Estimates, from a fitted model

compound | ML-estimated lattice constant a [Å]
Rb3FeI3 (I4132): 11.54
SrIrF6 (R-3): 6.47
BaOs2P2 (I4/mmm, #139): 3.949
Ta3Ni6P4 (I4/m, #87): 8.99
AlB2Pt2N (I4/mmm, #139): 4.084
Y0.9Ti0.1Fe2Si2 (I4/mmm, #139): 3.906
KGdO2 (P63/mmc, #194): 3.525
MnVGa (P-62m, #189): 5.304
GdPbPt (F-43m, #216): 7.23
HoS8W6 (R-3): 9.14
Ca2YOsO6 (Fm-3m, #225): 8.26
Li2NiSn3Se8 (Fd-3m, #227): 10.90
Ca0.3Sr0.7Co1.93As2 (I4/mmm): 3.983
SrSn(BiS3)2 (R-3, #148): 6.125
Cr0.94Pt5.06P (P4/mmm, #123): 3.907
GdZnFe0.15Cu0.85As2 (P-3m1, #164): 4.094